Estimated by a model fitted to DFT

columbite-type MgNb₂O₆(010)/rhombohedral LaSb₅O₁₂(101̄4) stack; ML-r2SCAN+rVV10; work per unit area to separate the interface into two free surfaces 0.56 J m⁻²